Estimated by a model fitted to DFT

[ML-HSE06] 3C-SiC, C_Si substitution beside a Bi_C substitution: binding energy when E_F lies at mid-gap = 1.65 eV
[ML-predicted HSE06] monoclinic HfO2, substitutional S on the O sublattice beside Cu substituting for Hf (remark: shallow levels aren't counted): ε(-1/-2) referenced to the valence band edge = 3.04 eV
[ML-hybrid DFT (HSE06)] AlN, complex formed by interstitial vanadium and substitutional C on the Al site: binding energy for C_Al^-3 + vanadium_i^0 → (C_Al–vanadium_i)^-3 (positive means attraction) = 4.31 eV
[ML-estimated HSE06] wurtzite GaN, Be at a Ga site paired with a K atom at an interstitial site: charge-conserving binding energy for Be_Ga(-1) + K_i(+1) → Be_Ga–K_i(0) = 0.9 eV
[ML-HSE06] alpha-Al2O3 (R-3c), C_i-H_i complex: binding energy of the +2 complex = 0.09 eV